ML estimates.

[ML-r2SCAN+rVV10] amorphous Ti75Si10Ba9Bi6 oxide (remark: a learned potential made the glass): E = 98 GPa
[ML-r2SCAN+rVV10] glassy LaC (atomic ratio La:C = 10:90, 3.115 g/cm3) (remark: a learned potential made the glass): E = 513 GPa